Machine-learned estimates follow: all values approximate what the named method would give, and none is a calculation or measurement. Some random noise has been added.

In this work, the interfacial work of separation for Zr-ended ZrB2(0001) (aluminium diboride structure) coated with Al(111), with a sheet density of 6.6e14 O atoms per cm² at the boundary (remark: not checked against measurements) at the ML-predicted r2SCAN level is 1.27 J/m².
The ML-predicted r2SCAN+rVV10 data give the impurity-modified work of separation for the Cu(111)/Nb-ended aluminium diboride-type NbB2(0001) junction incorporating 12.0 atoms/nm² of Cl (remark: this method has passed no lab check, and failed one on pairs that react) as about 0.6 J/m2.
Q: What is the ML-predicted r2SCAN segregation energy (energy change on moving the dopant from inside the semiconductor to its most stable interface site) for Te on the Si sublattice at the interface of Zn on SiGe(110) (remark: an idealized interface)? A: -1.8 eV.
For substitutional Fe on the Ce site immediately neighbouring an extra Ru atom between lattice sites in fluorite CeO2, the pairing energy (isolated neutral defects minus neutral pair, positive if bound) at the ML-predicted HSE06 level of theory is 3.9 eV.
The predicted neutral-interstitial binding energy for the Ti_i defect bound to a vacancy decorated with three As on adjacent substitutional sites in Si, using ML-predicted HSE06, is about 2.2 eV.
Property: interface segregation energy (lowest-energy interface site minus semiconductor bulk site); system: an interface between CuGa2 and Ge(111) containing B substituting for Ge (remark: an idealized interface); ML-predicted r2SCAN value: -0.2 eV.
The ML-predicted HSE06 prediction for the defect-pair binding energy (all species neutral, positive for attraction) of As at a site normally held by O and a vacancy on the O sublattice side by side in MgO is about 3.4 eV.
Evaluating the interstitial trapping energy (energy before capture minus energy after, neutral charge states throughout) for a single Cl interstitial bound to a vacancy whose nearest neighbours include three As in Ge (Fd-3m) with ML-predicted HSE06 gives 2.9 eV.
Here the defect binding energy (pair and separate parts all uncharged, positive means bound) for Ti at an interstitial site paired with interstitial Ru at nearest-neighbour distance in germanium is given by ML-predicted HSE06 as 1.63 eV.
For one O atom in an interstitial position at the plane of contact between PtGe2 and Si(110) (remark: an idealized interface), the minimum segregation energy (interface minus semiconductor interior, at the most favourable site) at the ML-predicted r2SCAN level of theory is -0.8 eV.
The binding energy (energy released when two neutral defects form a neutral pair) that ML-predicted HSE06 assigns to Cu at a site normally held by Ge and the Cu_Si substitutional defect in adjacent positions in the SiGe, ordered as zinc blende (the real alloy is random) lattice is 0.9 eV.
With the ML-predicted r2SCAN functional, the separation energy per unit area (after relaxation, impurity kept on the side that minimizes the energy) for the La(111)/TiN(001) (rock salt structure) boundary decorated with 5.6e14 Cl atoms per square centimetre (remark: not checked against measurements) works out to 0.3 J/m².
